Estimated by a model fitted to DFT

| Formula | Functional | Remark | Work of separation W_sep [J m-2] |
|---|---|---|---|
| NiGe(001) (Pnma)/Pd7Se4(010) (P21212) interface | surrogate r2SCAN+rVV10 | - | 2.58 |
| Sn(100) coating on graphite-structured C(0001) | surrogate r2SCAN+rVV10 | this method failed its lab check | 0.31 |